# Learned estimates of DFT results for real and hypothetical materials (not first-principles results)

Crystal & Space group & Theory & Static permittivity \\
\hline
La3Si2O7F3 & P21 & ML-DFT-r2SCAN & 14 \\
olivine Tm2ZnS4 & - & ML-DFT-r2SCAN & 13 \\
lanthanum indium oxide (LaInO3) & Pnma & ML-r²SCAN+U and HSE06 & 24 \\
LiMgGa2AsSe3 & P-1 & ML-r²SCANh & 9 \\
CrZrNbO6 & Pnma & ML-r²SCAN+U, with HSE06's ε∞ & 30 \\
holmium orthoniobate (HoNbO4) & P2/c & ML-DFT-r2SCAN & 18 \\
Cd27Te19Se8 & F-43m & ML-r²SCAN and r²SCAN+rVV10 & 11 \\
Ba2FeCrO5 & P-62m & ML-r²SCAN, with HSE06's ε∞ & 17 \\